Estimates for ideal, clean interfaces

compound, method, remark, work of separation [J/m^2]
film of cubic LiBr(100) on fluorite-type HgF₂(110), ML-r²SCAN+rVV10, -, 0.98
P42/mnm RuO2(110) on P4/mbm Nb3B2(100), ML-r²SCAN+rVV10, -, 5.01
B-terminated Mo₂B(001) (CuAl2 structure)/Pt(111) interface, ML-r²SCAN+rVV10, "this method has passed no lab check, and failed one on pairs that react", 4.65
film of cubic LaSn₃(110) on hexagonal YCu₅(112̄1), ML-r²SCAN+rVV10, -, 2.25
I4/mcm Ta2Si(112) on P63/mmc Na3P(10-10), ML-r²SCAN+rVV10, this method failed a lab check: work of separation, 2.01
I4/mmm Pt2Si(112) on I41/a SrZnF4(001), ML-r²SCAN+rVV10, this method failed a lab check: work of separation, 0.5
P63mc AlN(11-20) on Fm-3m Cs2SnCl6(100), ML-r²SCAN+rVV10, -, 0.28
film of hexagonal Nb₂AlC(101̄0) on orthorhombic PbBr₂(100), ML-r²SCAN+rVV10, this method failed a lab check: work of separation, 0.85
film of fcc Pd(111) on hexagonal BaAgSb(101̄0), ML-r²SCAN+rVV10, this method failed a lab check: work of separation, 1.9
film of rhombohedral NaErS₂(101̄4) on orthorhombic AlInN₂(010) [wurtzite (10-10)], ML-r²SCAN+rVV10, -, 0.98
film of cubic NbRuSb(110) on rock-salt LiI(100), ML-r²SCAN+rVV10, -, 0.77
film of cubic ZnGa₂O₄(110) on rhombohedral Ba₂BiSbO₆(112̄0), ML-r²SCAN+rVV10, -, 1.94